Machine-learning estimates, not calculations

Task: estimate the surrogate HSE06 result for Cu on La's site next to Hf on La's site in hexagonal La2O3 (P-3m1) (remark: shallow levels aren't counted).
Answer: ε(0/+) − E$_{v}$ 1.46 eV

Q: What does ML-predicted HSE06 give for the Na–Se complex (Na$_\text{Si}$–Se$_\text{O}$) in zircon (ZrSiO$_{4}$) (remark: shallow levels aren't counted)?
A: The ε(2-/-) − E$_{v}$ is 3.34 eV.

Q: What does ML-HSE06 give for the P–Te complex (P$_\text{O}$–Te$_\text{O}$) in cuprite Cu$_{2}$O (remark: shallow levels aren't counted)?
A: The ε(-/0) − E$_{v}$ is 0.98 eV.

Task: estimate the ML-predicted HSE06 result for the As–P complex (As$_\text{Se}$–P$_\text{W}$) in 2H-WSe$_{2}$ (remark: shallow levels aren't counted).
Answer: ε(-/0) − E$_{v}$ 0.79 eV

Q: What does ML-HSE06 give for the Li–P complex (Li$_\text{Si}$–P$_\text{Si}$) in quartz (SiO$_{2}$) (P3$_{2}$21, no. 154) (remark: shallow levels aren't counted)?
A: The ε(+/2+) − E$_{v}$ is 0.38 eV.

Task: estimate the ML-predicted HSE06 result for the Li–Mn complex (Li$_\text{Al}$–Mn$_\text{i}$) in alpha-Al$_{2}$O$_{3}$ (R$\bar{3}$c, no. 167) (remark: shallow levels aren't counted).
Answer: ε(-/0) − E$_{v}$ 4.57 eV

Task: estimate the ML-HSE06 result for As on O's site next to Nb on Zn's site in wurtzite ZnO (P63mc) (remark: shallow levels aren't counted).
Answer: ε(2+/3+) − E$_{v}$ 0.3 eV

Q: What does ML-predicted HSE06 give for C on Ge's site next to a vacancy of O in rutile GeO2 (P42/mnm) (remark: shallow levels aren't counted)?
A: The ε(0/2+) − E$_{v}$ is 2.86 eV.

Q: What does ML-HSE06 give for interstitial Fe next to interstitial Ni in HfO2 (Pca21) (remark: shallow levels aren't counted)?
A: The ε(2+/3+) − E$_{v}$ is 2.42 eV.

Q: What does surrogate HSE06 give for the Ge–Ta complex (Ge$_\text{Si}$–Ta$_\text{Si}$) in sinoite (Si$_{2}$N$_{2}$O) (remark: shallow levels aren't counted)?
A: The ε(3-/2-) − E$_{v}$ is 6.19 eV.

Task: estimate the estimated HSE06 result for Li on Ga's site next to Si on As's site in CuAu-I ordered InGaAs2 (P-4m2) (an ordered alloy) (remark: shallow levels aren't counted).
Answer: ε(-/0) − E$_{v}$ 0.2 eV

Q: What does ML-predicted HSE06 give for the Pd–S complex (Pd$_\text{Si}$–S$_\text{Si}$) in Si (remark: shallow levels aren't counted)?
A: The ε(+/2+) − E$_{v}$ is 0.24 eV.

Q: What does surrogate HSE06 give for the B–Si complex (B$_\text{Ga}$–Si$_\text{N}$) in GaN (remark: shallow levels aren't counted)?
A: The ε(+/3+) − E$_{v}$ is 0.79 eV.

Task: estimate the surrogate HSE06 result for the F–Se complex (F$_\text{O}$–Se$_\text{O}$) in bixbyite In$_{2}$O$_{3}$ (remark: shallow levels aren't counted).
Answer: ε(5+/7+) − E$_{v}$ 0.28 eV

Q: What does ML-HSE06 give for the C–Se complex (C$_\text{O}$–Se$_\text{O}$) in cubic Y$_{2}$O$_{3}$ (remark: shallow levels aren't counted)?
A: The ε(2+/4+) − E$_{v}$ is 2.64 eV.

Task: estimate the ML-estimated HSE06 result for Te on O's site next to interstitial Cu in monoclinic ZrO2 (P21/c) (remark: shallow levels aren't counted).
Answer: ε(2+/4+) − E$_{v}$ 1.48 eV